Estimated by a model fitted to DFT

Formula	Functional	Remark	Work of separation [J m⁻²]
W(110)/CoSi2(111) interface	estimated r2SCAN+rVV10	this method has passed no lab check, and failed one on pairs that react	4.47
orthorhombic BaPd(010) covered by tetragonal CoGa3(100)	estimated r2SCAN+rVV10	-	1.91
orthorhombic Sc2Te3(001) covered by L12 ThRh3(100)	estimated r2SCAN+rVV10	this method failed a lab check: work of separation	2.44
tetragonal NbPd3(001) covered by orthorhombic Ag3Sn(001)	estimated r2SCAN+rVV10	-	2.93
Pd(111)/Nb2C(0001) interface	estimated r2SCAN+rVV10	this method has passed no lab check, and failed one on pairs that react	5.4
orthorhombic RuP2(010) covered by bcc Nb(110)	estimated r2SCAN+rVV10	this method failed a lab check: work of separation	3.91
tetragonal MoSi2(001) covered by pyrochlore Bi2Ir2O7(100)	estimated r2SCAN+rVV10	-	2.58
TiAl(101) on SrO(001) (rock salt structure)	estimated r2SCAN+rVV10	this method failed a lab check: a work of adhesion's change between two substrates	1.06
rhombohedral Ba2NF(10-14) covered by TiSi2-type RuAl2(001)	estimated r2SCAN+rVV10	-	1.34
P63/mmc Zn(0001) on Cmcm TaB(111)	estimated r2SCAN+rVV10	-	2.74
cubic MgSe(100) covered by rhombohedral CaCN2(01-12)	estimated r2SCAN+rVV10	-	0.54
Fm-3m ScSb(100) on Pnma SrNbO3(010)	estimated r2SCAN+rVV10	-	1.69
rhombohedral RbNdS2(0001) covered by spinel ZnAl2S4(111)	estimated r2SCAN+rVV10	-	0.77
Y(0001)/Ti-terminated TiB2(0001) interface	estimated r2SCAN+rVV10	this method has passed no lab check, and failed one on pairs that react	3.17
Immm K2PtS2(001) on R-3m B(01-12)	estimated r2SCAN+rVV10	-	0.35
fcc Al(111) covered by β-Mo2N(101)	estimated r2SCAN+rVV10	-	4.64
Ce(001) on Mo-ended Mo3Si(001) (A15 structure)	estimated r2SCAN+rVV10	this method has passed no lab check, and failed one on pairs that react	3.45
hexagonal Mg(10-10) covered by cubic TmAu(110)	estimated r2SCAN+rVV10	-	1.74
rhombohedral TlErS2(0001) covered by rhombohedral KErTe2(0001)	estimated r2SCAN+rVV10	-	0.47
rhombohedral PdCoO2(0001) covered by fcc Th(111)	estimated r2SCAN+rVV10	-	5.64
tetragonal Ir3Si(001) covered by hexagonal LaCu2(0001)	estimated r2SCAN+rVV10	-	3.87
C49 ZrSi2(001) covered by rhombohedral LiPb(11-20)	estimated r2SCAN+rVV10	-	1.32
monoclinic As2S3(010) covered by spinel ZnAl2S4(110)	estimated r2SCAN+rVV10	-	0.26
trigonal La2O2Se(01-11) covered by cubic BaS(100)	estimated r2SCAN+rVV10	-	0.5
cubic Ir(100) covered by A15 Nb3Au(100)	estimated r2SCAN+rVV10	-	6.24
1:2 ordered perovskite Ba3MgNb2O9(0001) covered by rhombohedral Sb(0001)	estimated r2SCAN+rVV10	this method failed a lab check: work of separation	0.42
hexagonal VP(10-10) covered by cubic TiW(100) [bcc (100)]	estimated r2SCAN+rVV10	-	4.22
Pd(111) on NiSi2(110) (fluorite structure)	estimated r2SCAN+rVV10	this method has passed no lab check, and failed one on pairs that react	4.07
trigonal BaMg2P2(0001) covered by rhombohedral YI3(0001)	estimated r2SCAN+rVV10	-	0.27
Pd(001)/Si-terminated W5Si3(110) interface	estimated r2SCAN+rVV10	this method has passed no lab check, and failed one on pairs that react	4.1
CsCl-type TmTl(111) covered by hexagonal Pt2B(10-10)	estimated r2SCAN+rVV10	-	3.16
β-YSF(0001) covered by tetragonal Th2N2Te(101)	estimated r2SCAN+rVV10	-	1.68